Machine-learning estimates, not calculations

{"compound": "I4/mmm indium (001) on a P-31m cadmium metaarsenate (10-12) substrate", "method": "ML-estimated r2SCAN+rVV10", "remark": "this method failed a lab check: work of separation", "W_sep [J/m²]": 1.5}
{"compound": "Pnma rubidium tetrachlorozincate (001) on a P-421m AgYTe2 (100) substrate", "method": "ML-estimated r2SCAN+rVV10", "W_sep [J/m²]": 0.3}
{"compound": "R3m molybdenum disulfide (0001) on a Pnma gadolinium scandate (100) substrate", "method": "ML-estimated r2SCAN+rVV10", "W_sep [J/m²]": 0.5}
{"compound": "P6/mmm LaCu2 (10-11) on a Fm-3m platinum (111) substrate", "method": "ML-estimated r2SCAN+rVV10", "W_sep [J/m²]": 3.9}
{"compound": "P63/mmc tungsten diboride (0001) on a P-3m1 Co2AlSi2 (0001) substrate", "method": "ML-estimated r2SCAN+rVV10", "W_sep [J/m²]": 4.6}
{"compound": "P63mc molybdenum mononitride (10-10) on a P4/nmm HfSiS (001) substrate", "method": "ML-estimated r2SCAN+rVV10", "W_sep [J/m²]": 0.9}
{"compound": "Fm-3m magnesium sulfide (100) on a P63mc cadmium selenide (11-20) substrate", "method": "ML-estimated r2SCAN+rVV10", "W_sep [J/m²]": 0.3}
{"compound": "Pnma BaCO3(001) on Fd-3m Ge(100)", "method": "ML-estimated r2SCAN+rVV10", "W_sep [J/m²]": 0.3}
{"compound": "P63/mmc dihafnium sulfide (0001) on a P63/mmc cobalt (0001) substrate", "method": "ML-estimated r2SCAN+rVV10", "W_sep [J/m²]": 4.5}
{"compound": "Im-3m molybdenum (111) on an I-42d CaGeN2 (001) substrate", "method": "ML-estimated r2SCAN+rVV10", "remark": "this method failed a lab check: work of separation", "W_sep [J/m²]": 3.2}
{"compound": "Fm-3m lithium hydride (100) on a R-3c tellurium trioxide (11-20) substrate", "method": "ML-estimated r2SCAN+rVV10", "W_sep [J/m²]": 3.1}
{"compound": "Pm-3m potassium magnesium fluoride (110) on a R-3m potassium lutetium sulfide (10-14) substrate", "method": "ML-estimated r2SCAN+rVV10", "W_sep [J/m²]": 0.7}
{"compound": "P-62m palladium silicide (0001) on a P-3m1 silicon ditelluride (0001) substrate", "method": "ML-estimated r2SCAN+rVV10", "W_sep [J/m²]": 1.5}
{"compound": "Fm-3m nickel (111) on an I4/mmm Ba2ZrS4 (001) substrate", "method": "ML-estimated r2SCAN+rVV10", "remark": "this method failed a lab check: work of separation", "W_sep [J/m²]": 1.4}
{"compound": "Pm-3m iron rhodium (110) on an I4/mmm protactinium (101) substrate", "method": "ML-estimated r2SCAN+rVV10", "W_sep [J/m²]": 4}
{"compound": "Fd-3m YRh2(110) on Pnma SrRuO3(010)", "method": "ML-estimated r2SCAN+rVV10", "W_sep [J/m²]": 3.2}
{"compound": "Pa-3 MgSe2(100) on F-43m AlSb(100)", "method": "ML-estimated r2SCAN+rVV10", "W_sep [J/m²]": 1.5}
{"compound": "Pmmn Ag3Sn (100) on a P6/mmm ThIr5 (0001) substrate", "method": "ML-estimated r2SCAN+rVV10", "W_sep [J/m²]": 3.6}
{"compound": "Pm-3m ScPt3(100) on Im-3m Nb(111)", "method": "ML-estimated r2SCAN+rVV10", "W_sep [J/m²]": 4.6}
{"compound": "Im-3m Fe(110) on Fm-3m SrF2(111)", "method": "ML-estimated r2SCAN+rVV10", "remark": "this method failed a lab check: work of separation", "W_sep [J/m²]": 0.5}
{"compound": "Pm-3m SrHg(100) on I-42d CuAlTe2(001)", "method": "ML-estimated r2SCAN+rVV10", "remark": "this method failed a lab check: work of separation", "W_sep [J/m²]": 1.4}
{"compound": "Fm-3m zirconium nitride (100) on a P21/c Ba3P14 (010) substrate", "method": "ML-estimated r2SCAN+rVV10", "remark": "this method failed a lab check: work of separation", "W_sep [J/m²]": 0.9}
{"compound": "TaN-terminated tungsten carbide-structured tantalum nitride (10−11)–vanadium (110) interface", "method": "ML-estimated r2SCAN+rVV10", "remark": "this method has passed no lab check, and failed one on pairs that react", "W_sep [J/m²]": 5}
{"compound": "P3121 gallium arsenate (0001) on a P-3m1 MgAl2C2 (0001) substrate", "method": "ML-estimated r2SCAN+rVV10", "W_sep [J/m²]": 1.7}